Learned estimates of DFT results

ML-r²SCAN+rVV10 with HSE06 band edges gives the YF<sub>3</sub>(111)–Cr(110) interface an E<sub>c</sub> − E<sub>F</sub> at the interface of 3.52 eV.